# Values estimated by a neural network for real and hypothetical materials (not simulated directly)

Within ML-HSEsol, RbAl3Se5 (P-1) is found to have an optical permittivity ε_opt of 4.42.
molybdenum ditelluride (0001) [P6₃/mmc] covered by titanium aluminum carbide 312 (0001) [P6₃/mmc] was studied in ML-r2SCAN+rVV10 with HSE06 band edges (remark: this method failed a lab check), where its electron injection barrier equals 0.39 eV.
A dilute Ga impurity in ruthenium (P6₃/mmc, no. 194) was studied in ML-r²SCAN, where its E_sol relative to the pure solute element equals -0.06 eV.
Within ML-r2SCAN+rVV10 with HSE06 band edges, sodium bromide (100) [Fm3̄m] covered by HfRu(110) [Pm3̄m], coincidence cell 2 (remark: this method failed a lab check) is found to have an electron injection barrier of 1.13 eV.
Within ML-r²SCAN, C₃H₈INO₂(100) surface (P2₁/c, no. 14) is found to have a surface formation energy of 0.08 J/m2.
Within ML-r²SCAN, Ta6SiNiRu3C4 (R3m) is found to have a formation enthalpy of -0.51 eV/atom.
Bi₄C₄₄Ca₁₅P₆ (Pnma, no. 62) was studied in ML-r²SCAN, where its bulk elastic modulus equals 98 GPa.
Within ML-r²SCAN, antiperovskite Mg₃NSb is found to have an electron band mass of 0.269 m_e.